Machine-learning estimates for known or invented materials (not simulated directly):

* Hg0.5625Mg0.4375S/Al0.5625Ga0.4375Sb on AlP(001): ML-HSE06 + SOC (remark: this method failed a lab check) electron barrier from the first layer into the second 0.5 eV
* monoclinic C6H6ONBr(2 0 1) surface in P21, monoclinic, from the bulk band edges: ML-HSE ionization energy 6.4 eV
* hexagonal Sr3Mn(CN)3 in P63/m, hexagonal, Sr interstitial migration, ion charge: 2, path: the easiest: ML-r2SCAN on a learned potential's paths migration barrier 0.9 eV
* Ra3MoO6 in Fm-3m: ML-HSE electronic permittivity 4.3